Learned estimates of DFT results

Mg₂GaSbN₄ (Pmn2₁, orthorhombic), Li on the Mg site by ML-r²SCAN with HSE06 band edges (remark: further charges may be stable) => (0/−1) charge transition level above the VBM 1.01 eV
CaY₂ZrO₆ (R3, rhombohedral), Cl on the O site by ML-r²SCAN with HSE06 band edges (remark: further charges may be stable) => (0/−1) charge transition level above the VBM 5.62 eV
Cu₂CdSiTeSe₃ (Cm, monoclinic), Zn on the Cd site by ML-HSE (remark: further charges may be stable) => (0/−1) charge transition level above the VBM 1.66 eV
Cu2GaAlSe4 (I-42m), Sb on Se's site by ML-r²SCAN with HSE06 band edges (remark: further charges may be stable) => (0/−1) charge transition level above the VBM 0.81 eV
RbMoO₂(AsO₄) (Fddd, orthorhombic), Nb on the Mo site by ML-r²SCAN with HSE06 band edges (remark: further charges may be stable) => (0/−1) charge transition level above the VBM 1.95 eV
MgSnP2 (I-42d), Sn on P's site by ML-r²SCAN with HSE06 band edges (remark: further charges may be stable) => (0/−1) charge transition level above the VBM 1.24 eV
Ca₅YTaAs₂O₁₄ (P2₁/c, monoclinic), Mn on the Ta site by ML-HSE (remark: further charges may be stable) => (0/−1) charge transition level above the VBM 0.72 eV
SrZnAsF (P4/nmm), Zn on Sr's site by ML-HSE (remark: further charges may be stable) => (0/−1) charge transition level above the VBM 0.88 eV
RbSb₂ (C2/m, monoclinic), Hg on the Sb site by ML-r²SCAN+rVV10 with HSE06 band edges (remark: further charges may be stable) => (0/−1) charge transition level above the VBM 0.17 eV
magnesium orthostannate (Pnma, orthorhombic), Ce on the Mg site by ML-r²SCAN with HSE06 band edges (remark: further charges may be stable) => (0/−1) charge transition level above the VBM 4.18 eV
elemental phosphorus (P-1, triclinic), substitutional C by ML-r²SCAN+rVV10 with HSE06 band edges (remark: further charges may be stable) => (0/−1) charge transition level above the VBM 1.03 eV
Ca₆PbO₈ (Fm-3m, cubic), native Pb interstitial by ML-r²SCAN with HSE06 band edges (remark: further charges may be stable) => (0/−1) charge transition level above the VBM 3.42 eV